A fitted model's guesses for known or invented materials (not first-principles results).

compound  symmetry  method  compression modulus [GPa]
Be<sub>2</sub>SiON<sub>2</sub>  #5  ML-r²SCAN  234
BiInBa<sub>2</sub>  #225  ML-r2SCAN+rVV10  28.5
MgRe6O12  R3  ML-GGA-PBEsol  151
Mo<sub>2</sub>NiK<sub>2</sub>O<sub>8</sub>  #64  ML-r2SCAN+U  41.8
Cu<sub>3</sub>Ni<sub>12</sub>Cr  #123  ML-r²SCAN  203
Ag4CoF7  P-1  ML-r2SCAN+U  56
ZnEuGeS<sub>4</sub>  #70  ML-r2SCAN+rVV10  45.0
ordered Hf<sub>4.5</sub>Zr<sub>1.5</sub>GaSb<sub>2</sub>  #15  ML-r²SCAN  124
VTaHfTeC  #1  ML-r2SCAN+rVV10  136
Rh<sub>12</sub>Al<sub>8</sub>YbLa  #156  ML-r²SCAN  171
CsBr<sub>3</sub>  #62  ML-r2SCAN+rVV10  11.9
RuCoY<sub>2</sub>Si<sub>2</sub>  #115  ML-r²SCAN  104